| Compound | Symmetry | Functional | Absorption cross section per particle volume (C_abs/V) for a small sphere immersed in water, 700 to 1350 nm [μm²/μm³] |
|---|---|---|---|
| Sc-Rh-Ag compound Sc5RhAg4 | P4/mmm | ML-r2SCAN meta-GGA | 9.6 |
| Ga2IrRh2Au3 | P-31m | ML-r2SCAN meta-GGA | 4.70 |
| Ni-Ru-Au-Pd compound NiRuAuPd | P4mm | ML-r2SCAN meta-GGA | 2.30 |
| Ba-Pd-Bi compound BaPd2Bi2 | I4/mmm | ML-r2SCAN meta-GGA | 8.38 |
| rhodium zinc germanide (RhZn2Ge) | P63/mmc | ML-r2SCAN meta-GGA | 5.97 |
| Hf4ZnAlN | Cmcm | ML-r2SCAN meta-GGA | 5.05 |
| La-Co-Rh-Au compound La6CoRh2Au | R3 | ML-r2SCAN meta-GGA | 5.46 |
| Sc5Al6Ga10Mo3 | Cmmm | ML-r2SCAN+rVV10 | 4.01 |
| Mg-Ag-In compound Mg2AgIn3 | Pmm2 | ML-r2SCAN meta-GGA | 1.87 |
| Sr7Sc6Al3Zn29Pd14 | P3m1 | ML-r2SCAN meta-GGA | 4.54 |
| Sc-Zr-Co compound Sc4ZrCo | P4/mmm | ML-r2SCAN meta-GGA | 6.30 |
| LaCu3Zn2 | I4/mmm | ML-r2SCAN meta-GGA | 3.63 |
| Pd-Ag-Bi compound Pd14AgBi | P4/mmm | ML-r2SCAN meta-GGA | 3.42 |
| Mg-Ir-Al compound MgIr6Al4 | P-6m2 | ML-r2SCAN meta-GGA | 5.35 |
| Ca3AlV8Zn3IrRh2 | P-3m1 | ML-r2SCAN meta-GGA | 4.52 |
| terbium nickel germanide (Tb2NiGe2) | P4/mbm | ML-r2SCAN meta-GGA | 5.11 |
| titanium copper silicide (TiCu4Si) | C2/m | ML-r2SCAN meta-GGA | 4.61 |
| La-Ti-In compound LaTi2In3 | P4/mmm | ML-r2SCAN meta-GGA | 4.80 |
| Ba2ScSi2Ni8P | Imm2 | ML-r2SCAN meta-GGA | 5.30 |
| hafnium zirconium nickel germanide (HfZr2Ni4Ge4) | Immm | ML-r2SCAN meta-GGA | 4.60 |
| rhodium tantalum germanide (Rh2TaGe) | I4/mmm | ML-r2SCAN meta-GGA | 4.59 |
| V2Ni2SeS | Imma | ML-r2SCAN meta-GGA | 4.69 |
| LaGa9Au3 | C2/m | ML-r2SCAN meta-GGA | 2.42 |
| Tm6AuGa | P1 | ML-r2SCAN meta-GGA | 5.19 |
| Sr2InAu2Zn | Ibam | ML-r2SCAN meta-GGA | 6.14 |
| Pd-Ag-Hg compound Pd4Ag3Hg | Amm2 | ML-r2SCAN meta-GGA | 5.85 |
| CaGa2Ge2PdAu2 | P-31m | ML-r2SCAN meta-GGA | 4.50 |
| V-Zn-Pd-Ru compound VZn3Pd4Ru3 | C2/m | ML-r2SCAN meta-GGA | 2.99 |
| Zr3AgGa8 | R3m | ML-r2SCAN meta-GGA | 3.84 |
| Zr-Mn-Sn compound ZrMn3Sn4 | Pnma | ML-r2SCAN meta-GGA | 4.45 |
| Ta12Sn3B2P | R-3 | ML-r2SCAN meta-GGA | 4.21 |
| Sm6SnSi2Se3 | C2/m | ML-r2SCAN meta-GGA | 7.68 |